Output of a DFT surrogate for real and hypothetical materials (not simulated directly)

Si2Se3 (space group P-3), (02-21) slab, from the bulk band edges
functional: ML-HSE06 hybrid DFT
ionization potential: 6.31 eV

PdSn3 on a Si(111) substrate, with segregated B
functional: ML-r2SCAN meta-GGA
interface energy: 0.75 J/m²

Cd(0001) on Ta-ended TaN(0001) (ε-TaN structure)
functional: ML-r2SCAN+rVV10
remark: this method failed a lab check
work of separation: 3.26 J/m²

Rb2PuCl6 (space group Fm-3m), neutral missing chlorine atom, chlorine chemical potential at its upper limit
functional: ML-r2SCAN+rVV10
formation energy: 2.49 eV